NbPSi sample notes — ML-estimated specific resistance should be 86 μΩ cm.